| crystal | space group | system | method | remark | result |
|---|---|---|---|---|---|
| tetragonal ordered AlAs0.8P0.2 | P-4m2 | - | ML-r²SCAN+rVV10 | - | E_f -0.6 eV per atom |
| Sr3Ga2O5Cl2 | Imm2 | - | ML-HSE06 hybrid DFT | - | ion-clamped dielectric constant 3.3 |
| monoclinic Os3MnN8(10-1) surface | P2/m | - | ML-r2SCAN meta-GGA | - | surface energy σ 1.6 J/m2 |
| Sm3Ge6N11 | P4bm | Co on Sm's site | ML-HSE06 hybrid DFT | further charges may be stable; 4f levels left out | trap level E_t − E_v (0/-) 1.1 eV |
| Sr0.5Ca0.5TiO3/NaTaO3 on BaHf0.25Ti0.75O3(001) | - | - | an ML model of a dielectric-dependent hybrid + SOC | this method failed a lab check | E_v(first layer) - E_v(second layer) 0.3 eV |
| monoclinic S14H10Li2N6(001) surface | P21/c | from the bulk band edges | ML-r²SCAN+rVV10 | - | VBM depth below vacuum 5.7 eV |
| amorphous Al20.5Ta8.5Hf6.4O64.7 | - | - | ML-r²SCAN+rVV10 | a learned potential made the glass | density ρ 6.0 g/cm^3 |
| SrLi2GeS4 | C2 | - | ML-HSE06 hybrid DFT | - | predicted E_g 3.4 eV |
| orthorhombic BiInCu2(110) surface | Pbcm | - | ML-r²SCAN+rVV10 | - | E_vac − E_F 4.3 eV |
| rhombohedral Co3CuO4(11-23) surface | R-3m | from the bulk band edges | ML-r2SCAN meta-GGA | - | VBM depth below vacuum 4.5 eV |
| trigonal Pd5Ir3Y6Sr8 | P3 | - | ML-r2SCAN meta-GGA | - | modulus of elasticity in shear 18 GPa |
| monoclinic PaLiRb2Te4 | P2/m | - | ML-r²SCAN+rVV10 | - | hole mass 1.2 m0 |
| GeS monolayer supported on Os (0001) | - | - | ML-r²SCAN+rVV10 | - | unrelaxed work of separation W_sep 2.4 J/m2 |
| orthorhombic PtPdAg2S4 | Pbam | substitutional nitrogen impurity at the sulfur site (NS) | an ML model of the study of a defect (r²SCAN+rVV10, against HSE06's band edges) | further charges may be stable | defect formation energy at mid-gap under the most favorable growth conditions 3.6 eV |
| monoclinic Ga2FeCa2Si3O13 | P21/m | - | ML-r²SCAN+U | - | hole mass 9 m0 |
| Sr5Ge2N6 | C2/c | Li on Sr's site | ML-r²SCAN with HSE06 band edges | further charges may be stable | trap level E_t − E_v (0/-) 0.5 eV |
| tetragonal InZn2AgSe4 | I-42m | zinc-on-silver antisite (ZnAg), Δμ at the growth limit of lowest defect ΔH_f | ML-r²SCAN with HSE06 band edges | further charges may be stable | ΔH_f (E_F = E_VBM + E_g/2) 0.0 eV |
| Ni5Cu3 | R-3m | (0001) surface | ML-RPBE | - | ΔE_C (RPBE) 2.5 eV |
| rhombohedral Sc3NaBr8 | R-3m | sodium interstitial migration, path: the easiest | ML-r²SCAN+rVV10 on a learned potential's paths | - | E_mig 0.4 eV |
| Cs4Mg3Cr2Cl6F9 | P63/mmc | (10-10) surface | ML-r2SCAN meta-GGA | - | VBM depth below vacuum 4.2 eV |
| trigonal Si3N4 (10-10)/trigonal Ba5Nb4O15 (0001) | - | - | ML-r²SCAN+rVV10 with HSE06 band edges | - | E_v(film) - E_v(substrate) 2.0 eV |
| monoclinic Pd5Ba4GeO16 | Cm | - | ML-r²SCANh | - | E_f -1.5 eV per atom |
| orthorhombic TiPt2Ge | Pmm2 | - | ML-r2SCAN meta-GGA | - | E_f -0.7 eV per atom |
| amorphous ZrNH (atomic ratio Zr:N:H = 53:29:18, mass density 2.530 g cm⁻³) | - | - | ML-r²SCAN+rVV10 | a learned potential made the glass | formation energy per atom -1.1 eV per atom |